Estimates, from a fitted model

For each compound: ML-estimated static dielectric constant; ML-estimated bulk modulus [gigapascals]; ML-estimated formation enthalpy [eV atom⁻¹]
O17V5Y3 is 11.8 99 -2.9
ZrCoO₃ is 18.3 172 -2.7
Cu₂TaErS₆ is 14.7 49.9 -1.1
SnMgO₃ (No. 148) is 10.0 160 -2.4
Hf₀.₈₇Y₀.₁₃O₁.₉ (No. 225) is 27.7 193 -3.9
Sn₂Zn₂Sb₃As is 18.0 55 -0.14
P5TiAs3H6O22 is 8.3 27.2 -1.9
AgTa₀.₅₈Nb₀.₄₂O₃ is 411 156 -2.2
Zr₀.₂₅Si₀.₂₅P₀.₀₂₅Ti₀.₂₂₅Hf₀.₂₅O₂ is 18.5 190 -3.4
RuCdBa₃O₆ is 17.0 105 -2.3
AgFe(SO4)2 is 9.1 58 -1.4
CaTi₀.₂₄Sn₀.₇₆O₃ is 28.5 163 -2.8
Fe₂AsO₄F is 9.1 103 -1.8
Bi₁₀FeS₁₆ is 59 37.3 -0.33
EuNbGeO6 is 19.7 151 -2.9
Ti2Ag3Br11 is 10.3 16.6 -1.0
NiAlGeO₅H is 8.3 148 -2.1
Ir₀.₁PdSe₀.₉O₃ is 7.1 30.5 -0.79
Ca4YPr3S10 is 16.8 63 -2.4
Nb₂Dy₃Ge₃As₃O₂₃ is 12.3 128 -2.5
NiTaAgO₄ is 16.3 143 -2.0
Sr3LaNb3Te12 is 22.7 35.7 -1.0
Mg₂Na₂Se₃O₁₂ is 7.1 52 -1.6
TmGeSbO₆ is 12.1 168 -2.5
TbTaRuO6 is 22.6 164 -2.7
Pr₃GeAsO₉ is 14.9 129 -3.0
CoFeSeO₆ is 10.0 78 -1.2
HO₂Pr (No. 14) is 17.8 93 -2.8
Sr₂TiGe₂O₈ is 20.6 81 -2.8
SCN is 4.38 8.4 0.50
CaSnPb₃O₉ is 20.0 140 -1.5
CaCo₀.₂₃Ni₀.₆₉Al₀.₁₆Si₁.₉₂O₆ (No. 15) is 8.1 127 -2.9